{"compound": "Pb2S (lead sulfide)", "space_group": "#147", "method": "ML-r²SCAN+rVV10", "formation energy [eV per atom]": -0.36}